The numbers that follow are not calculations or measurements: all are machine-learned estimates of what the specified method would give. Some random noise has been added.

For one B atom in an interstitial position at the buried interface of CoSi2-covered Si(111) (remark: an idealized interface), ML-predicted r2SCAN gives the interface segregation energy (lowest-energy interface site minus semiconductor bulk site) as -3.2 eV.
When C on the Si sublattice at the interface of Si(001) with an overlayer of amorphous La0.8Si0.2O1.6 (remark: an idealized interface; a learned potential made the glass) is treated with ML-predicted r2SCAN, the interfacial segregation energy (energy at the preferred interface site, taking the semiconductor interior as zero) is about -0.6 eV.
The predicted interfacial segregation energy for a substitutional Mg atom at the junction of NiSi2 and SiGe(110) (remark: an idealized interface), using ML-predicted r2SCAN, is -2.6 eV.
With exchange and correlation described by ML-predicted r2SCAN, the bulk-to-interface segregation energy for P on the Si sublattice at the Si(001) face beneath a layer of amorphous Al2Mg2O5 (remark: an idealized interface; a learned potential made the glass) is about -0.5 eV.
For the pair stabilization energy (energy saved by combining two neutral defects into a neutral complex) of a complex of the Be-on-Cd substitution and B substituting for Cd at nearest-neighbour separation in zinc-blende CdTe, ML-predicted HSE06 yields about 0.18 eV.
In ML-predicted HSE06, the association energy (energy released on pairing, with all species neutral) associated with the first-neighbour pair formed by substitutional Nb on the La site and P on the O sublattice in rhombohedral LaAlO3 is about 5.5 eV.
Modelling the nearest-neighbour pair of the Ta-on-Si substitution and the B_i defect in hafnon, HfSiO4 (remark: all defects neutral) with ML-predicted HSE06, one finds that the defect-defect binding energy is 0.7 eV.
Density functional theory with ML-predicted r2SCAN puts the best-site segregation energy for substitutional Te located at the Si(111)/V4As3 (relaxed from COD 1527137) boundary (remark: an idealized interface) at about -1.9 eV.
Checked the ML-predicted HSE06 binding energy of the added interstitial for F at an interstitial site attached to the vacancy-dopant cluster S2V in silicon (remark: all defects neutral) and got 2.9 eV.
The ML-predicted HSE06 data give the binding energy (cost of moving the two defects far apart, all species neutral) for substitutional Ru on the Cd site in the first coordination shell of Bi on the Te sublattice in CdTe as about 1.4 eV.
What does ML-predicted r2SCAN give for the minimum segregation energy (interface minus semiconductor interior, at the most favourable site) of Al substituting for Si at the ZrGa/Si(110) interface (remark: an idealized interface)? about -1.6 eV.
For the defect in silicon made by adding Al at an interstitial site to a dopant-vacancy complex of composition As4V, ML-predicted HSE06 gives the incremental binding energy (separate cluster and interstitial minus the combined complex, all neutral) as 3.82 eV.
In the ML-predicted HSE06 description of SiC (P63mc) containing interstitial Cl and one Cl atom in place of a host C atom as nearest neighbours, the defect-pair binding energy (all species neutral, positive for attraction) is 2.54 eV.
For reference, the ML-predicted r2SCAN best-site segregation energy (interface minus semiconductor interior) for the LaSn3 (relaxed from COD 5910073)/Si(110) interface with substitutional Bi (remark: an idealized interface) is -2.0 eV.
Q: What is the ML-predicted HSE06 pair dissociation energy (energy needed to split the neutral pair into isolated neutral defects) for a complex of W on the Zn sublattice and interstitial S at nearest-neighbour separation in zinc-blende ZnSe? A: about 3.2 eV.
The ML-predicted r2SCAN result for the work of separation (relaxed, with the impurity staying on whichever surface gives the lower energy) of a layer of Al(111) on a substrate of V-ended VB2(0001) (aluminium diboride structure) with 1.1e15 atoms/cm² of H sandwiched between them (remark: not checked against measurements) is 1.4 J/m².
